# A fitted model's guesses for materials that may not exist

- NbPt2 deposited on ZnO(000-1): ML-r2SCAN interface energy 0.9 J/m²
- LaZn deposited on InGaAs2(110): ML-r2SCAN interface energy -1.8 J/m²
- Ir deposited on F-terminated diamond(001): ML-r2SCAN interface energy -1.2 J/m²
- Au2Ga deposited on Si(111): ML-r2SCAN interface energy 0.3 J/m²
- ZrRh3 deposited on GaSb(001): ML-r2SCAN interface energy 0.3 J/m²
- LaB6 deposited on CdSe(0001): ML-r2SCAN interface energy 0.2 J/m²
- ScPd deposited on GaSb(001): ML-r2SCAN interface energy 0.2 J/m²
- RhTe deposited on Si(110), with B segregation: ML-r2SCAN interface energy -0.2 J/m²
- NbO deposited on InGaP2(110): ML-r2SCAN interface energy -0.3 J/m²
- LaSn3 on AlSb(001): ML-r2SCAN interface energy 0.0 J/m²
- ZrNi on GaSb(001): ML-r2SCAN interface energy 0.2 J/m²
- Hf2Au deposited on Si(001), with Te segregation: ML-r2SCAN interface energy 0.6 J/m²
- VSi2 deposited on Ga2AsP(110): ML-r2SCAN interface energy 1.6 J/m²
- NbCrN deposited on 3C-SiC(110): ML-r2SCAN interface energy 1.1 J/m²
- Ca2N on β-Ga2O3(100): ML-r2SCAN interface energy -3.2 J/m²
- ScGa3 deposited on CdSe(10-10): ML-r2SCAN interface energy -0.3 J/m²
- HfSn deposited on β-Ga2O3(001): ML-r2SCAN interface energy -2.5 J/m²
- TiB on diamond(001): ML-r2SCAN interface energy 3.4 J/m²
- ErSi on ZnO(0001): ML-r2SCAN interface energy -5.1 J/m²
- NbGa3 deposited on InGaP2(110): ML-r2SCAN interface energy 1.0 J/m²
- Rh2Si deposited on ZnO(000-1): ML-r2SCAN interface energy 0.9 J/m²
- HfNi2Ga deposited on AlGaAs2(001): ML-r2SCAN interface energy 0.7 J/m²
- Eu deposited on AlP(110): ML-r2SCAN interface energy -1.5 J/m²
- MgIr2 on InAs(001): ML-r2SCAN interface energy 0.7 J/m²